ML-r2SCAN meta-GGA predicts that Ta2CoAl3 in #194 has a solar-weighted absorptance of an optically thick sample of 45 %.

ML-r2SCAN meta-GGA predicts that V14Ga2Re2Ir in #1 has a solar-weighted absorptance of an optically thick sample of 36 %.

ML-r2SCAN meta-GGA gives MgHfIrPd in #216 a solar-weighted absorptance of an optically thick sample of 37 %.

ML-r2SCAN meta-GGA predicts that VZn2Ni in P4/mmm has a solar-weighted absorptance of an optically thick sample of 41 %.

ML-r2SCAN meta-GGA gives CaRhIr2Ga4 in #166 a solar-weighted absorptance of an optically thick sample of 45 %.

ML-r2SCAN meta-GGA gives LaPdPtSi2 in #119 a solar-weighted absorptance of an optically thick sample of 43 %.

ML-r2SCAN meta-GGA gives Nb5MgSb2 in #140 a solar-weighted absorptance of an optically thick sample of 42 %.

ML-r2SCAN meta-GGA gives Ba2Nb2Ni9SnPd3 in #11 a solar-weighted absorptance of an optically thick sample of 40 %.